# ML estimates for possibly hypothetical materials (not first-principles results)

According to ML-r²SCAN, Ta6Co2Ga [Immm] has a ρ0λ along the best axis of 18 ×10⁻¹⁶ Ω m².